Cs4VSe4(100) in #218 | ML-r2SCAN | VBM depth below vacuum 2.24 eV